Estimates, from a fitted model

Columns: ML-estimated melting point [K]; ML-estimated volume per atom [Å³]
EuTb is 1212, 40.6
YBr2 is 1074, 30.3
Zn2Cd2Hg3S7 is 1249, 23.5
AlCd₂NiO₄ is 1641, 11.78
HfAu₂ is 2014, 18.02
Ir2NiBi is 1434, 15.92
Tl1.9Bi0.1Te is 763, 32.0
As2W3O12 is 1001, 13.92
Tl₂SeI₆ is 557, 38.1
ClO is 157, 21.2
ZrBr4 is 593, 33.3
Er₂IrGe₃ is 1789, 19.52
Cs3LaF6 is 1155, 24.9
OBr is 270, 22.1
YbF₂ (ytterbium(II) fluoride) is 1670, 14.59
Na₇Sn₂ (space group Cmmm, orthorhombic) is 812, 29.8